Throughout this document, values are a machine-learned model's estimates of what the named functional would produce, not calculations or measurements. Some random noise has been added.

The entry for a vacancy with two Zn on neighbouring lattice sites in germanium (Ge) records the surrogate HSE06 total binding energy (neutral cluster relative to all its separate neutral parts, positive if bound) as 1.7 eV.
System: the Co interstitial trapped by the SnV complex in Si (remark: all defects neutral); functional: surrogate HSE06; incremental interstitial binding energy: 3.1 eV.
Question: For Hf at an interstitial site attached to a vacancy with three B on neighbouring lattice sites in diamond-cubic Ge, what is the attachment energy (one extra neutral interstitial joining a neutral cluster, positive if bound) in surrogate HSE06? Answer: 5.1 eV.
For the Se-Be pair (Se(Si)–Be(Si)) in diamond cubic Si, the binding energy (positive if they attract) (between neutral defects) at the surrogate HSE06 level of theory is 2.7 eV.
Method: surrogate HSE06; property: attachment energy (one extra neutral interstitial joining a neutral cluster, positive if bound); structure: Zn at an interstitial site bound to a complex of one vacancy and four C on adjoining lattice sites in diamond-cubic germanium (Fd-3m); value: 4.07 eV.
Turning to a vacancy decorated with one Mg and two P on adjacent substitutional sites in elemental silicon-I, the surrogate HSE06 total binding energy (neutral cluster relative to all its separate neutral parts, positive if bound) amounts to 6.30 eV.
The surrogate HSE06 functional places the E_bind (neutral pair from neutral constituents, > 0 is attractive) for F in an interstitial position adjacent to an O-on-Si substitution in zinc-blende SiGe (F-43m, long-range-ordered alloy) at 2.1 eV.
The surrogate HSE06 prediction for the binding energy E<sub>b</sub> (neutral defects, positive if bound) of the Co-Se pair (Co<sub>i</sub>–Se<sub>Si</sub>) in Si is about 0.54 eV.
If surrogate HSE06 is used for a dopant-vacancy complex of composition Zn2V in diamond cubic Si (Fd-3m) with the N interstitial attached (remark: all defects neutral), the resulting interstitial trapping energy is 3.9 eV.
We report the surrogate HSE06 interstitial-to-cluster binding energy for interstitial Co added to a vacancy with one Sb on neighbouring lattice sites in diamond-cubic Ge (Fd-3m) (remark: all defects neutral) as 3.2 eV.
